Machine-learning estimates, not calculations

| compound | method | remark | result |
|---|---|---|---|
| Pnma FeB(210) on Pm-3m ThRh3(100) | ML-r2SCAN+rVV10 | - | interface separation energy 4.7 J m-2 |
| Yb(100) (Fm-3m) on TaTe2(20-1) (C2/m) | ML-r2SCAN+rVV10 | - | interface separation energy 1.6 J m-2 |
| Pnnm CuSe2(010) on P21/c MoO2(10-1) | ML-r2SCAN+rVV10 | - | interface separation energy 0.9 J m-2 |
| Fm-3m Ir2P(110) on Pmmm KAuO2(001) | ML-r2SCAN+rVV10 | this method failed a lab check: work of separation | interface separation energy 0.4 J m-2 |
| Cmcm Pd3Te2(021) on P63/mmc Ru(10-10) | ML-r2SCAN+rVV10 | - | interface separation energy 3.3 J m-2 |
| ZnTe(110) (F-43m) on MgSb2O6(100) (P42/mnm) | ML-r2SCAN+rVV10 | - | interface separation energy 0.4 J m-2 |
| PtSi(100) (Pnma) on ZrSi2(010) (Cmcm) | ML-r2SCAN+rVV10 | - | interface separation energy 3.6 J m-2 |
| Al(111) (Fm-3m) on RbHoO2(10-11) (R-3m) | ML-r2SCAN+rVV10 | this method failed a lab check: work of separation | interface separation energy 0.5 J m-2 |
| TmAu(111) (Pm-3m) on CaMg2Bi2(0001) (P-3m1) | ML-r2SCAN+rVV10 | this method failed a lab check: work of separation | interface separation energy 1.8 J m-2 |
| LaPt2(111) (Fd-3m) on BaBr2(001) (Pnma) | ML-r2SCAN+rVV10 | this method failed a lab check: work of separation | interface separation energy 0.8 J m-2 |
| HfB2(10-11) (P6/mmm) on Bi(01-12) (R-3m) | ML-r2SCAN+rVV10 | - | interface separation energy 1.8 J m-2 |
| Cu(100) (Fm-3m) on K2Se3(110) (Cmc21) | ML-r2SCAN+rVV10 | this method failed a lab check: work of separation | interface separation energy 1.5 J m-2 |
| Ni(111) (Fm-3m) on Hf3AlN(010) (Cmcm) | ML-r2SCAN+rVV10 | - | interface separation energy 4.8 J m-2 |
| NiB(110) (Cmcm) on SrPd2(100) (Fd-3m) | ML-r2SCAN+rVV10 | - | interface separation energy 2.8 J m-2 |
| Ama2 Sr2GeSe4(010) on Fm-3m PbSe(110) | ML-r2SCAN+rVV10 | - | interface separation energy 0.6 J m-2 |
| CoSi2(111) (Fm-3m) on TmMg(110) (Pm-3m) | ML-r2SCAN+rVV10 | - | interface separation energy 3.3 J m-2 |
| InP(110) (F-43m) on LiI(110) (Fm-3m) | ML-r2SCAN+rVV10 | - | interface separation energy 0.7 J m-2 |
| P63/mmc TiSe(10-10) on P6/mmm AlB2(10-11) | ML-r2SCAN+rVV10 | - | interface separation energy 1.2 J m-2 |
| YMg(111) (Pm-3m) on Mg4Ta2O9(0001) (P-3c1) | ML-r2SCAN+rVV10 | this method failed a lab check: work of separation | interface separation energy 2.2 J m-2 |
| GaBO3(10-11) (R-3c) on CuGaSe2(101) (I-42d) | ML-r2SCAN+rVV10 | - | interface separation energy 0.5 J m-2 |
| LaZn5(0001) (P6/mmm) on ScPt3(111) (Pm-3m) | ML-r2SCAN+rVV10 | - | interface separation energy 3.7 J m-2 |
| F-43m ZnS(110) on P21/c LaTaO4(100) | ML-r2SCAN+rVV10 | - | interface separation energy 0.9 J m-2 |
| Hf3Si2(100) (P4/mbm) on NbP(103) (I41md) | ML-r2SCAN+rVV10 | - | interface separation energy 3.2 J m-2 |
| MoC(10-10) (P-6m2) on Sc2C(0001) (P-3m1) | ML-r2SCAN+rVV10 | - | interface separation energy 4.9 J m-2 |
| Sm2O2Te(103) (I4/mmm) on BiFeO3(11-20) (R3c) | ML-r2SCAN+rVV10 | - | interface separation energy 1.4 J m-2 |
| Ag(111) on MoC(10−11) (tungsten carbide structure) | ML-r2SCAN+rVV10 | this method has passed no lab check, and failed one on pairs that react | work of interfacial separation per unit area 2.4 J m-2 |
| ScNi2(100) (Fd-3m) on Nb3Si2(100) (P4/mbm) | ML-r2SCAN+rVV10 | - | interface separation energy 4.5 J m-2 |
| Cr2AlC(0001) (P63/mmc) on ZnTe(111)B (F-43m) | ML-r2SCAN+rVV10 | this method failed a lab check: work of separation | interface separation energy 2.5 J m-2 |
| KLaTe2(10-14) (R-3m) on AgCd2GaS4(100) (Pmn21) | ML-r2SCAN+rVV10 | - | interface separation energy 0.9 J m-2 |
| LaPt2(111) (Fd-3m) on TmTl(111) (Pm-3m) | ML-r2SCAN+rVV10 | - | interface separation energy 2.9 J m-2 |
| CdSe(11-20) (P63mc) on NaHoS2(0001) (R-3m) | ML-r2SCAN+rVV10 | - | interface separation energy 0.4 J m-2 |
| ZnGeN2(010) (Pna21) on BaSiN2(010) (Cmce) | ML-r2SCAN+rVV10 | - | interface separation energy 0.7 J m-2 |